Estimates, from a fitted model

For each compound: ML-estimated formation enthalpy per atom [eV/atom]; ML-estimated hardness [GPa]
Al8Eu3 = -0.36 3.00
Cl3Mg = -1.75 1.14
EuIr2 = -0.58 3.71
Cr3As = -0.25 8.5
Ba2Nb2O7 = -3.18 6.1
Br6ErI6K3 = -1.26 0.55
RbGaF4 = -3.06 2.22
Al2H6O10SSr = -2.09 3.80
BeInPt2 = -0.61 4.95
B4S11Sc2Sr2 = -1.37 3.61
Cl6HP = -0.68 0.76
Cl6ErK2Li = -2.43 0.72
RuS6Sc2Tl2 = -1.19 2.05
In3Ni10 = -0.12 3.57
Ca2Pd = -0.54 1.76
CaH4O6Te = -1.56 2.12